Machine-learning estimates for real and hypothetical materials (not first-principles results):

When glassy 62.8HfO2·32.5SrO·4.7Al2O3 is calculated with ML-r2SCAN+rVV10 (remark: a learned potential made the glass), the density is 7.26 g/cm³.
When BiSbO4 (Pnc2) is calculated with ML-r2SCAN, the static dielectric constant is 23.4.
When the crystalline Sr3Mo–amorphous HfSiO4 interface is calculated with ML-r2SCAN (remark: a learned potential made the glass; this method failed a lab check), the effective work function is 3.61 eV.
When amorphous Se49Y30Sr21 oxynitride with 38% N is calculated with an ML model of a learned potential, the density is 4.51 g/cm³.
When interstitial O in monoclinic GdBi3O6 (gadolinium bismuth oxide) (Cm, no. 8) is calculated with ML-HSE06 (remark: further charges may be stable), the transition level above valence band (+1/0) is 0.62 eV.
We ran ML-r2SCAN+rVV10 on glassy Al6Sb17Se77 (remark: a learned potential made the glass) and found that its density is 4.64 g/cm³.
When the VSi2/3C-SiC(100) contact is calculated with ML-r2SCAN with HSE06 band edges (remark: this method failed a lab check), the electron barrier is 0.40 eV.
We ran an ML model of a learned potential on glassy As41Se59 and found that its density is 4.24 g/cm³.
When interstitial H in Mg3Cd10Cu2SnTe2Se14 (P21/m) is calculated with an ML model of the study of a defect (r2SCAN, against HSE06's band edges) (remark: further charges may be stable), the defect's formation energy in mid-gap, under the growth that favours it is 1.46 eV.
When the (310) surface of RbPbPS4 (Pnma) is calculated with ML-r2SCAN+rVV10, the surface energy is 0.28 J/m2.
When a (010)-oriented orthorhombic ordered Sn0.5Si0.5Te2 surface (Cmc21, no. 36) is calculated with ML-RPBE, the adsorption energy of CO by RPBE is -0.04 eV.
When triclinic CCl4CuGaO (P-1, no. 2) is calculated with ML-r2SCAN+rVV10, the shear modulus is 5.1 GPa.
When C21H15BrN2S (P-1) is calculated with ML-HSE06, the predicted band gap is 3.17 eV.
When a-SiO2/a-HfO2 (oxide layer: 75% Ho + 25% Ba) is calculated with ML-r2SCAN (remark: a learned potential made the glass; this method failed a lab check; the HfO2 is largely crystalline), the threshold shift is -0.663 V.
When hexagonal CScSeZr (P63mc, no. 186) is calculated with ML-r2SCAN, the predicted band gap is 0.00 eV.
When the Pt3Sn(111)–1L-TiS3 interface is calculated with ML-r2SCAN+rVV10, the unrelaxed work of separation is 1.13 J/m².
When tetragonal Br7Cs2Ge3HfI5 (I4mm, no. 107) is calculated with ML-r2SCAN+rVV10, the hole mass is 0.287 m_e.
We ran ML-HSE06 on tetragonal La4S3Sc4Se9 (I4/m, no. 87) and found that its electronic permittivity is 7.66.
When TcSbTe (Cm) is calculated with ML-r2SCAN+rVV10, the predicted band gap is 0.40 eV.
We ran ML-r2SCAN on a-SiO2/a-HfO2 (oxide layer: 75% Ti + 25% Al) (remark: a learned potential made the glass; this method failed a lab check; the HfO2 is largely crystalline) and found that its threshold shift is 0.006 V.
We ran ML-r2SCAN on a dilute Ga impurity in Pt and found that its heat of solution from its element is -1.84 eV.
When a neutral Mo-site vacancy in tetragonal Ta-Mo compound Ta2Mo (P4/nmm, no. 129) (Mo-rich) is calculated with ML-r2SCAN, the formation energy is 3.24 eV.
We ran ML-r2SCAN+rVV10 on tetragonal Ba3SnO (barium tin oxide) (P42mc, no. 105) and found that its bulk modulus is 37.1 GPa.
We ran ML-RPBE on the (110) surface of orthorhombic Lu2SnO5 (lutetium tin oxide) (Cmcm, no. 63) and found that its adsorption energy of N by RPBE is 2.51 eV.
When orthorhombic BaCa2Se3 (barium calcium selenide) (Immm, no. 71) is calculated with ML-r2SCAN+rVV10, the electron effective mass is 0.42 m_e.
When orthorhombic YbAl2S4 (ytterbium aluminum sulfide) (Cccm, no. 66) is calculated with ML-r2SCAN, the bulk modulus is 46.3 GPa.
We ran ML-r2SCAN with hybrid band edges on Ge covered by amorphous Ti0.6B0.4O1.31N0.33 (remark: a learned potential made the glass; this method failed a lab check) and found that its electron barrier is 1.33 eV.
We ran ML-r2SCAN+rVV10 on orthorhombic BaHfCu12Te11 (barium hafnium copper telluride) (Pmmn, no. 59) and found that its mean linear thermal expansion at 300 K is 17.0 ppm/K.
When Ti2InGaBi2S10 (P3) is calculated with ML-r2SCAN+rVV10, the bulk modulus is 36.4 GPa.
We ran ML-r2SCAN on triclinic Ba3Ge2Li2MgS12SiTl2 (P1, no. 1) and found that its shear modulus is 14.8 GPa.
We ran ML-r2SCAN and r2SCAN+rVV10 on triclinic C2H5CdF3O5S (P-1, no. 2) and found that its electronic permittivity is 2.33.
When the rhombohedral RbTmO2(0001)/hexagonal ZnO(0001)B interface, lattice match 2 is calculated with ML-r2SCAN+rVV10 with HSE06 band edges (remark: 4f levels left out), the valence offset (film less substrate) is 1.57 eV.